Q: What does ML-r²SCAN+D3 give for non-crystalline Ge₂₃Se₆₇S₁₀ (remark: a learned potential made the glass)?
A: The energy of formation per atom is -0.12 eV/atom.

Task: estimate the ML-DFT-r2SCAN result for non-crystalline Si₀.₅₈La₀.₃₅Ta₀.₀₇O₁.₄₉₅N₀.₂₄₃ (remark: a learned potential made the glass).
Answer: energy of formation per atom -2.95 eV/atom

Q: What does ML-r²SCAN+D3 give for non-crystalline Te₅₀Se₅₀ (remark: a learned potential made the glass)?
A: The energy of formation per atom is 0.06 eV/atom.

Task: estimate the ML-r²SCAN+D3 result for non-crystalline As₂₀Sb₁₀Se₇₀ (remark: a learned potential made the glass).
Answer: energy of formation per atom -0.02 eV/atom